Surrogate-model predictions for materials that may not exist (not calculations)

According to ML-r2SCAN meta-GGA, IrSb on amorphous Al2O3 with 4.5 O/nm² between them (remark: a learned potential made the glass; this method failed a lab check) has an effective work function (EWF) of 5.3 eV.
According to ML-r2SCAN meta-GGA, a-Al2O3 with a Pd3Be metal gate (remark: a learned potential made the glass; this method failed a lab check) has an effective work function (EWF) of 4.8 eV.